# Neural-network predictions for known or invented materials (not calculations)

[ML-r2SCAN meta-GGA] Pd₃Ru (No. 187): density of states at the Fermi level = 1.25 per eV per atom
[ML-r2SCAN meta-GGA] MoMn2GeN (P4/mbm): density of states at the Fermi level = 0.464 per eV per atom